# Output of a DFT surrogate for possibly hypothetical materials

formula & symmetry & case & functional & remark & (+1/0) donor level above the valence band [eV] \\
\hline
GaN & P63mc & Fe on Ga's site & ML-DD-RSH-CAM & further charges may be stable & 0.2 \\
GeAs2O5 & P21 & Sc on As's site & ML-HSE06 & further charges may be stable & 0.8 \\
Bi$_{2}$CaO$_{4}$ & C2/c, monoclinic & $\mathrm{C_{O}}$ center & ML-HSE06 & further charges may be stable & 2.5 \\
distrontium germanide & Pnma, orthorhombic & $\mathrm{Ni_{Ge}}$ center & ML-HSE06 & further charges may be stable & 0.2 \\
molybdenum sulfide selenide & P$\bar{6}$m2, hexagonal & $\mathrm{Vac_{Mo}}$ center & ML-r2SCAN+rVV10 with HSE06 band edges & further charges may be stable & 0.3 \\
ZnGeAsP & I2$_{1}$2$_{1}$2$_{1}$, orthorhombic & $\mathrm{Al_{Zn}}$ center & ML-r2SCAN with HSE06 band edges & further charges may be stable & 1.6 \\
CuNbS3 & Pnma & Mg on Cu's site & ML-r2SCAN with HSE06 band edges & further charges may be stable & 0.9 \\
VBiCa$_{2}$O$_{6}$ & Cmc2$_{1}$, orthorhombic & $\mathrm{La_{Ca}}$ center & ML-r2SCAN with HSE06 band edges & further charges may be stable & 3.0 \\
HfO$_{4}$Se & C2/c, monoclinic & $\mathrm{Y_{O}}$ center & ML-r2SCAN with HSE06 band edges & further charges may be stable & 2.8 \\
TaLi$_{4}$KSe$_{4}$ & P2$_{1}$, monoclinic & $\mathrm{Se_{i}}$ center & ML-HSE06 & further charges may be stable & 0.1 \\
lithium orthotantalate & I$\bar{4}$3m, cubic & $\mathrm{Ce_{Li}}$ center & ML-HSE06 & further charges may be stable & 4.9 \\
TiBa$_{2}$S$_{4}$ & Pnma, orthorhombic & $\mathrm{F_{S}}$ center & ML-HSE06 & further charges may be stable & 2.4 \\